Learned estimates of DFT results for possibly hypothetical materials

Compound, Symmetry, Method, Remark, Result
CsPt2P2, C2/m, ML-r²SCAN, -, bulk modulus 49.3 GPa
"a-Se-Zr-In (37 at.% Zr and 7 at.% In, balance Se)", -, ML-r²SCAN+rVV10, a learned potential made the glass, dens. 5.61 g/cm^3